We used a machine-learned model to estimate what the named method would give for every value below; these are not calculations or measurements. Some random noise has been added.

ML-estimated r2SCAN | one Sc atom in an interstitial position at the Si(100) face beneath a layer of ZrOs (remark: an idealized interface) | bulk-to-interface transfer energy (dopant energy at the best interface site minus that in the semiconductor) | -1.90 eV
The binding energy Eb (positive = bound) for neutral defects for Al on Si's site next to Au on Ge's site in zinc-blende SiGe (F-43m, an ordered alloy), according to ML-estimated HSE06, is about 0.5 eV.
The predicted solute segregation energy (energy with the dopant at its preferred interface site less that with it in the semiconductor) for Pb on Si(110) with a substitutional Sb atom at the interface (remark: an idealized interface), using ML-estimated r2SCAN, is -1.5 eV.
For a nitrogen–carbon defect pair (N<sub>i</sub>–C<sub>i</sub>) in cubic zinc(II) sulfide, we find the ML-estimated HSE06 binding energy of the complex for neutral defects (positive means attraction) to be 3.7 eV.
The ML-estimated HSE06 functional places the binding energy (positive if they attract) (between neutral defects) for a pair made of substitutional Hf and substitutional C in diamond-cubic germanium (Fd-3m, cubic) at about 1.5 eV.
ML-estimated r2SCAN puts the relaxed separation work for the Ir(111)/HfO2(111) (baddeleyite type) interface with 0.60 ML of Ti (remark: not checked against measurements) at 1.92 J/m^2.
If you need the separation energy per unit area (after relaxation, impurity kept on the side that minimizes the energy) for Al3Sc(111) in contact with rutile-structured IrO2(100) across an interface containing H at 7.8 atoms per nm² (remark: this method has passed no lab check, and failed one on pairs that react), ML-estimated r2SCAN+rVV10 gives 5.0 J/m^2.
If you need the Eb (positive if bound) for neutral defects for a Sr-on-W substitution adjacent to a Mo-on-W substitution in 2H-S2W (P6_3/mmc), ML-estimated HSE06 gives about 0.35 eV.
In this work, the binding energy Eb (isolated defects minus complex) for neutral defects for the Ti-Au pair (Ti_Ce–Auᵢ) in ceria (CeO₂) at the ML-estimated HSE06 level is 3.33 eV.
Evaluating the dopant segregation energy for Sb occupying one Si site located at the SiGe(100)/Ta5Si3 boundary (remark: an idealized interface) with ML-estimated r2SCAN gives -0.9 eV.
The pairing energy for neutral pair from neutral constituents (energy cost of separating the pair) obtained with ML-estimated HSE06 for Bi on As's site next to interstitial Mo in cubic BAs (F-43m) is 0.3 eV.
